Surrogate-model predictions

P42/mnm RuO2(110) on R-3m KLaS2(0001) was studied in ML-estimated r2SCAN+rVV10 (remark: this method failed a lab check: work of separation), where its work of separation equals 0.53 J/m².
a film of hexagonal NbN(10-10) on LaCuOSe(102) was studied in ML-estimated r2SCAN+rVV10 (remark: this method failed a lab check: work of separation), where its work of separation equals 1.11 J/m².